Estimates for ideal, clean interfaces

* R-3 MgTiO3(01-12) on R-3c Cr2O3(01-12): estimated r²SCAN+rVV10 interface separation energy 3.34 J/m²